CoGa2TeO6 (P-3m1, trigonal) by ML-r2SCAN+U (remark: without LO-TO splitting) => top zone-centre optical mode 720 cm^-1
Ti4NiInN2 (P-6m2) by ML-DFT-r2SCAN => predicted bandgap energy 0.00 eV
HfGa3/N-terminated diamond (001) Schottky junction by ML-r2SCAN with HSE06 band edges (remark: this method failed a lab check) => φ_Bn 3.19 eV
InxAl1−xAs (x = 0.25)–InxAl1−xAs (x = 0.375) heterointerface, coherently strained to (001)-oriented ZnTe by ML-HSE06 + spin-orbit coupling (remark: this method failed a lab check) => valence-band edge of the first layer above that of the second layer -0.02 eV
monolayer ZrS2 on Bi(0001) by ML-r2SCAN+rVV10 => rigid work of separation 0.35 J/m2
amorphous Se29Al29Mg28Sc14 oxide by ML-DFT-HSE06 (remark: a learned potential made the glass) => predicted energy gap including band tails 4.75 eV
Li4MoO5 (P-1), Al on Li's site by ML-r2SCAN with HSE06 band edges (remark: further charges may be stable) => charge-state transition level (+1/0) referenced to the VBM 3.54 eV
Ru (P63/mmc), dilute Nb solute by ML-DFT-r2SCAN => ΔH_sol (elemental solute reference) -0.55 eV
SrMg2Te3 (Cc, monoclinic) by ML-DFT-r2SCAN => clamped-ion permittivity ε_∞ computed with the r2SCAN functional 5.11
MgSn3I8 (C2/m, monoclinic) by ML-r2SCAN+U+rVV10 => effective hole mass 0.94 m_e
TaN (100) contact to ML TiS3 by ML-r2SCAN+rVV10 with HSE06 band edges (remark: this method failed a lab check) => φ_Bn 0.02 eV
MgZnSn2As4 (I-4, tetragonal), temperature: 300 by ML-DFT-r2SCAN => average lattice thermal conductivity κ_L at 300 K without isotope scattering (Boltzmann transport equation, r2SCAN) 13.2 W m⁻¹ K⁻¹